Neural-network predictions for materials that may not exist.

According to ML-DFT-r2SCAN, amorphous Ta45Al34Ti21 oxide (remark: a learned potential made the glass) has an ε_s of 15.7.